# Learned estimates of DFT results

We ran ML-hybrid DFT (HSE06) on a (01-1) slab of ordered AgIn0.125Ga0.875SeS (No. 1) (from the bulk band edges) and found that its conduction band minimum below the vacuum level is 4.51 eV.